According to ML-r2SCAN, Al4 Au3 P1 Pd20 [R32] has a plasma frequency ω_p of 3.40 eV.